Estimates for ideal, clean interfaces

ML-r²SCAN+rVV10 run on P4/mmm CoPt(001) on P21/m HfTe3(001) finished: work of separation = 1.86 J/m^2
ML-r²SCAN+rVV10 run on β-MoTe₂(001)/SrCaGe(100) junction (remark: this method failed a lab check: work of separation) finished: work of separation = 0.79 J/m^2
ML-r²SCAN+rVV10 run on fcc Co(111)/BaF₂(111) junction (remark: this method failed a lab check: work of separation) finished: work of separation = 0.53 J/m^2
ML-r²SCAN+rVV10 run on Mo(100)/MgI₂(01-11) junction (remark: this method failed a lab check: work of separation) finished: work of separation = 1.2 J/m^2
ML-r²SCAN+rVV10 run on Ir(100)/MgF₂(101) junction (remark: this method failed a lab check: work of separation) finished: work of separation = 0.7 J/m^2
ML-r²SCAN+rVV10 run on Os(10-11)/WSe₂(0001) junction (remark: this method failed a lab check: work of separation) finished: work of separation = 1.26 J/m^2
ML-r²SCAN+rVV10 run on CoPt(001)/Ni₂In₃(10-10) junction finished: work of separation = 3.47 J/m^2
ML-r²SCAN+rVV10 run on interface between Cr(110) and YSi(010) (CrB type) (remark: this method has passed no lab check, and failed one on pairs that react) finished: work of separation = 2.5 J/m^2
ML-r²SCAN+rVV10 run on InN(0001)A/Bi₂O₃(010) junction finished: work of separation = 0.78 J/m^2
ML-r²SCAN+rVV10 run on Im-3m W(100) on R-3m NaRhO2(10-14) (remark: this method failed a lab check: work of separation) finished: work of separation = 4.43 J/m^2
ML-r²SCAN+rVV10 run on interface between Nb(110) and CoSi₂(111) (fluorite type) (remark: this method has passed no lab check, and failed one on pairs that react) finished: work of separation = 4.07 J/m^2
ML-r²SCAN+rVV10 run on interface between Pt(111) and V-ended V₂AlC(0001) (211 MAX type) (remark: this method has passed no lab check, and failed one on pairs that react) finished: work of separation = 6.27 J/m^2
ML-r²SCAN+rVV10 run on Zr₅Al₃C(10-10)/TiNiSn(110) junction (remark: this method failed a lab check: work of separation) finished: work of separation = 3.11 J/m^2
ML-r²SCAN+rVV10 run on Mo₅Ge₃(110)/ZnTe(110) junction (remark: this method failed a lab check: work of separation) finished: work of separation = 1.67 J/m^2
ML-r²SCAN+rVV10 run on Fm-3m NdSb(100) on P4/mbm Nb3B2(110) finished: work of separation = 2.4 J/m^2
ML-r²SCAN+rVV10 run on BiTi₈O₇(010)/KZnF₃(110) junction (remark: this method failed a lab check: work of separation) finished: work of separation = 0.84 J/m^2